Values estimated by a neural network for materials that may not exist (not first-principles results)

Al$_3$Zn$_3$Bi$_2$P$_3$O$_6$ (P$\bar{1}$), (10$\bar{1}$) surface by ML-r2SCAN meta-GGA -> IP 4.82 eV